These calculated values have been blurred a little, so none is exact.

The approximate r2SCAN functional places the E_rel (substitutional, Ge atomic layer 2, main interface site = 0) for zinc replacing germanium or silicon at the interface between the Ge layer and the Si0.25Ge0.75(001) substrate (1.59×10¹⁴ per cm²) (remark: the alloy is an ordered stand-in) at about 0.1 eV.
With exchange and correlation described by approximate HSE06, the energy difference ΔE for Ge-site substitution in bulk-like Ge, measured from the main interface site for a substitutional Bi impurity (Ge or Si site) at the Ge-on-Si(110) interface (1.59×10¹⁴ per cm²) is about -0.05 eV.
Approximate r2SCAN total energy with the impurity replacing Si in the first atomic layer of Si minus that with it at the main interface site for Sn in place of Ge or Si at the interface of Si0.5Ge0.5 on Si(111) (1.95×10¹⁴ per cm²) (remark: the alloy is an ordered stand-in): 0.0 eV.
Modelling P in place of As at the interface of AlAs on GaAs(001) (1.56×10¹⁴ per cm²) with approximate r2SCAN, one finds that the relative energy ΔE (substituting for As in GaAs atomic layer 7, main interface site = 0) is about 0.1 eV.
Result for S_As or S_P at the In0.5Al0.5As/InP(001) interface (1.43×10¹⁴ per cm²), approximate HSE06 level, energy with respect to the main interfacial site when substituting for phosphorus in the fourth atomic layer of InP: -0.1 eV.
For the dopant energy on the Si sublattice deep inside Si0.75Ge0.25, relative to the primary interface site for Sn replacing Ge or Si at the interface between Si0.75Ge0.25 and the Si(110) substrate (1.19×10¹⁴ per cm²) (remark: the alloy is an ordered stand-in), the approximate r2SCAN value is 0.05 eV.
Method: approximate r2SCAN; property: energy change on moving the impurity from the main interface site to the Al site in the first atomic layer of Al0.5Ga0.5As; structure: B_Al or B_Ga at the Al0.5Ga0.5As/GaAs(001) interface (1.56×10¹⁴ per cm²); value: 0.01 eV.
[approximate r2SCAN] The energy difference ΔE (Ge site in the 2nd Si0.25Ge0.75 atomic plane minus main interfacial site) for gallium replacing germanium or silicon at the interface between the Ge layer and the Si0.25Ge0.75(001) substrate (1.59×10¹⁴ per cm²) (remark: the alloy is an ordered stand-in) is 0.04 eV.
At the approximate HSE06 level, the energy difference, interfacial interstitial minus principal interface site for Br (interstitial) at the boundary between the Si0.75Ge0.25 layer and the underlying Si(001) (1.69×10¹⁴ per cm²) (remark: the alloy is an ordered stand-in) is about 0.00 eV.
Approximate r2SCAN | a substitutional In impurity (Ge or Si site) at the Ge-on-Si(111) interface (1.95×10¹⁴ per cm²) | E_rel (substitutional, Si atomic layer 2, main interface site = 0) | about 0.32 eV
For Fe_Ga or Fe_In at the In0.5Ga0.5As/InP(001) interface (1.43×10¹⁴ per cm²), approximate HSE06 gives the relative energy ΔE at the substitutional In site in the third atomic layer of InP (main interface site taken as zero) as about -0.03 eV.
[approximate HSE06] The dopant energy on the In sublattice deep inside InP, relative to the primary interface site for Ge_Ga or Ge_In at the In0.5Ga0.5As/InP(001) interface (1.43×10¹⁴ per cm²) is 0.2 eV.
The short answer is that the approximate HSE06 energy difference ΔE (Ge site in the 2nd Si0.25Ge0.75 atomic plane minus main interfacial site) for N in place of Ge or Si at the interface of Ge on Si0.25Ge0.75(001) (1.59×10¹⁴ per cm²) (remark: another sort of site lies lower; the alloy is an ordered stand-in) is 0.05 eV.
As for Al substituting for Ge at the interface between GaAs and the Ge(001) substrate (1.55×10¹⁴ per cm²), the relative energy (Ge site in the 7th atomic layer of Ge vs. main interface site) with approximate r2SCAN comes out at about 0.77 eV.
The predicted energy change on moving the impurity from the main interface site to the Al site in the first atomic layer of In0.5Al0.5As for B in place of Al, Ga or In at the interface of In0.5Al0.5As on In0.5Ga0.5As(001) (1.44×10¹⁴ per cm²), using approximate r2SCAN, is about 0.0 eV.
The table lists the approximate HSE06 total energy with the impurity replacing Ge in the first atomic layer of Ge minus that with it at the main interface site for zinc replacing germanium or silicon at the interface between the Ge layer and the Si0.25Ge0.75(001) substrate (1.59×10¹⁴ per cm²) (remark: the alloy is an ordered stand-in) as 0.0 eV.
